- Fe5NiPt4 (space group Pmmm): ML-r2SCAN bulk over shear modulus 2.45
- W2Pd3 (space group I4/mmm): ML-r2SCAN bulk over shear modulus 2.38